Approximate values from a learned model for known or invented materials

Compound	Theory	Remark	Predicted Tauc gap [eV]
amorphous Sn72Si16In6Ga6 oxide	ML-r²SCAN with HSE06's shift	a learned potential made the glass; this method failed a lab check	2.6
amorphous Ge45S45Te10	ML-r²SCAN with HSE06's shift	a learned potential made the glass; this method failed a lab check	1.0
non-crystalline Al0.65La0.35O0.879N0.414	ML-r²SCAN with HSE06's shift	a learned potential made the glass; this method failed a lab check	4.1
amorphous Al55W45 oxide	ML-r²SCAN with HSE06's shift	a learned potential made the glass; this method failed a lab check	4.3
amorphous Ti71Sr18Al7Si4 oxide	ML-r²SCAN with HSE06's shift	a learned potential made the glass; this method failed a lab check	4.2
amorphous Al50Si28B13Hf9 oxide	ML-r²SCAN with HSE06's shift	a learned potential made the glass; this method failed a lab check	6.3
non-crystalline 60.9HfO2–14.9Al2O3–24.1ZnO (mol%)	ML-r²SCAN with HSE06's shift	a learned potential made the glass; this method failed a lab check	5.2
non-crystalline Si0.79B0.13Ba0.08O1.046N0.539	ML-r²SCAN with HSE06's shift	a learned potential made the glass; this method failed a lab check	5.3